Surrogate-model predictions

crystal, functional, remark, work of separation [J/m²]
P-62m Pd2Si (11-21) on a P-31m SrSb2O6 (10-11) substrate, surrogate r²SCAN+rVV10, this method failed a lab check: work of separation, 1.7
P6/mmm CoSn (10-10) on a Fd-3m Ge (100) substrate, surrogate r²SCAN+rVV10, this method failed a lab check: work of separation, 2.9